Estimates, from a fitted model

For each compound: ML-estimated refractive index; ML-estimated hardness [GPa]; ML-estimated formation enthalpy [eV per atom]
MgC2N2 is 1.42 2.12 -0.28
MgSnO3 is 1.89 8.0 -2.4
Cs2PdBr3.5Cl0.5 is 1.72 0.64 -1.5
CuAlRbP2O8 is 1.59 7.5 -2.5
Sr0.04Pb0.96F4 is 1.59 1.42 -1.9
NaTi2BiS6 is 3.26 1.85 -1.1
Rb2Cs3MnNi3Cl13 is 1.71 1.17 -1.7
Mg4CaSi2As6 is 3.17 4.71 -0.62